Estimates for ideal, clean interfaces

surrogate r2SCAN+rVV10 predicts that the orthorhombic PtGe(101)/hexagonal YSi2(10-11) interface has a work of separation W_sep of 2.16 J/m^2.

surrogate r2SCAN+rVV10 predicts that the tetragonal AgTaF6(001)/t-ZrO2(100) interface has a work of separation W_sep of 0.97 J/m^2.

surrogate r2SCAN+rVV10 predicts that Fd-3m YPt2(110) on Pm-3m LaCd(110) has a work of separation W_sep of 2.92 J/m^2.

surrogate r2SCAN+rVV10 predicts that P-3m1 Ti2O(10-10) on P6/mmm ScB2(11-20) has a work of separation W_sep of 4.14 J/m^2.

surrogate r2SCAN+rVV10 gives a film of Be(0001) on SrMoO4(001) (remark: this method failed a lab check: a work of adhesion's change between two substrates) a work of separation W_sep of 0.46 J/m^2.

surrogate r2SCAN+rVV10 gives the cubic TaN(100)/hexagonal close-packed Lu(0001) interface a work of separation W_sep of 3.13 J/m^2.

surrogate r2SCAN+rVV10 predicts that the tetragonal Zr5Te4(110)/monoclinic LaNbO4(010) interface (remark: this method failed a lab check: work of separation) has a work of separation W_sep of 0.86 J/m^2.

surrogate r2SCAN+rVV10 gives R-3m Ba3As2O8(0001) on Fm-3m KI(110) a work of separation W_sep of 0.37 J/m^2.